Estimated by a model fitted to DFT

Within estimated r2SCAN+rVV10, WB2(10-12) on top of MnF2(101) (remark: this method failed a lab check: work of separation) is found to have an ideal work of separation (W_sep) of 1.43 J m-2.